B₁₂Ge₆₀Se₂₈ glass was studied in ML-r2SCAN (remark: a learned potential made the glass), where its static dielectric constant equals 19.4.
Within ML-r2SCAN, NaPO3 (space group P21/c) is found to have an estimated band gap of 6.04 eV.
Within ML-r2SCAN, Na2La(CO3)(PO4) (space group P21/m) is found to have an estimated band gap of 5.16 eV.
Within ML-r2SCAN+rVV10 with HSE06 band edges, Pnma NiSi(001) on P63/m Sr3GaN3(0001) (remark: this method failed a lab check) is found to have an electron barrier of -0.53 eV.